Machine-learning estimates, not calculations

| Compound | Symmetry | System | Functional | Result |
|---|---|---|---|---|
| zinc-blende ZnSe | F-43m | nearest-neighbor pair of a N_i interstitial and an extra, interstitial Cu atom | estimated HSE06 | binding energy associated with Cu_i(+1) + N_i(-1) → Cu_i–N_i(0) 0.99 eV |
| α-quartz SiO2 | - | nearest-neighbor pair of a hydrogen atom at an interstitial site and a vacancy on the silicon site | surrogate HSE06 | binding energy (positive if they attract) (between neutral defects) 4.84 eV |